Estimates for ideal, clean interfaces

ML-predicted r²SCAN+rVV10 run on cubic LaPb3(100) deposited on tetragonal Nb21S8(100) finished: separation work = 2.05 J m⁻²
ML-predicted r²SCAN+rVV10 run on I41md TaAs(103) on P4/mbm YB4(100) finished: separation work = 1.97 J m⁻²
ML-predicted r²SCAN+rVV10 run on TiAl-terminated antiperovskite-type Ti3AlC(111) covered by TiN(001) (remark: this method has passed no lab check, and failed one on pairs that react) finished: ideal work of separation (W_sep) = 2.69 J m⁻²
ML-predicted r²SCAN+rVV10 run on Bi(0001) on Ta2O5(111) (B-type pentoxide structure) (remark: this method failed a lab check: a work of adhesion's change between two substrates) finished: ideal work of separation (W_sep) = 0.32 J m⁻²
ML-predicted r²SCAN+rVV10 run on orthorhombic CoAsS(010) deposited on B1 LiH(100) finished: separation work = 0.5 J m⁻²
ML-predicted r²SCAN+rVV10 run on tetragonal SrO2(001) deposited on cubic LiBr(100) finished: separation work = 0.28 J m⁻²
ML-predicted r²SCAN+rVV10 run on molybdenum disilicide-type WSi2(101) covered by AgMg(110) (remark: this method has passed no lab check, and failed one on pairs that react) finished: ideal work of separation (W_sep) = 2.18 J m⁻²
ML-predicted r²SCAN+rVV10 run on Cmcm NiB(010) on Cmcm LaRh(111) finished: separation work = 2.91 J m⁻²
ML-predicted r²SCAN+rVV10 run on I-42m Zr3GeO8(001) on Cmc21 Bi2GeO5(100) finished: separation work = 1.5 J m⁻²
ML-predicted r²SCAN+rVV10 run on hexagonal Hf(10-10) deposited on tetragonal NbPd3(112) finished: separation work = 4.18 J m⁻²
ML-predicted r²SCAN+rVV10 run on γ-Ni(110) deposited on trigonal Nd2O2Se(01-11) (remark: this method failed a lab check: work of separation) finished: separation work = 1.77 J m⁻²
ML-predicted r²SCAN+rVV10 run on hexagonal Ti(10-11) deposited on orthorhombic Ag2SiO3(001) (remark: this method failed a lab check: work of separation) finished: separation work = 3.85 J m⁻²
ML-predicted r²SCAN+rVV10 run on P63/mmc Re(10-10) on Fddd Sc2Te3(001) (remark: this method failed a lab check: work of separation) finished: separation work = 1.49 J m⁻²
ML-predicted r²SCAN+rVV10 run on Al-terminated aluminium diboride-type AlB2(0001) covered by Cr(110) (remark: this method has passed no lab check, and failed one on pairs that react) finished: ideal work of separation (W_sep) = 4.19 J m⁻²
ML-predicted r²SCAN+rVV10 run on cubic antiperovskite Na3OCl(100) deposited on defect chalcopyrite ZnIn2Te4(001) finished: separation work = 1.15 J m⁻²
ML-predicted r²SCAN+rVV10 run on Fm-3m NdSe(100) on P6/mmm NbB2(10-11) finished: separation work = 1.71 J m⁻²
ML-predicted r²SCAN+rVV10 run on P63mc CdSe(10-10) on Pnma CuSbS2(001) finished: separation work = 0.45 J m⁻²
ML-predicted r²SCAN+rVV10 run on tetragonal FePt(100) deposited on cubic ZrB12(110) finished: separation work = 4.48 J m⁻²
ML-predicted r²SCAN+rVV10 run on orthorhombic FeSe2(010) deposited on spinel ZnRh2O4(110) finished: separation work = 1.96 J m⁻²
ML-predicted r²SCAN+rVV10 run on hexagonal MoP(0001) deposited on monoclinic TaTe2(20-1) finished: separation work = 2.17 J m⁻²
ML-predicted r²SCAN+rVV10 run on orthorhombic CsO(010) deposited on trigonal CaCd2P2(0001) finished: separation work = 0.64 J m⁻²
ML-predicted r²SCAN+rVV10 run on Al-terminated 211 MAX-type Ti2AlN(0001) covered by Pt(001) (remark: this method has passed no lab check, and failed one on pairs that react) finished: ideal work of separation (W_sep) = 5.45 J m⁻²
ML-predicted r²SCAN+rVV10 run on Pm-3m LaZn(110) on P42/nmc ZrO2(001) (remark: this method failed a lab check: work of separation) finished: separation work = 1.63 J m⁻²
ML-predicted r²SCAN+rVV10 run on F-43m BeS(110) on Fd-3m CoCr2O4(110) finished: separation work = 1.62 J m⁻²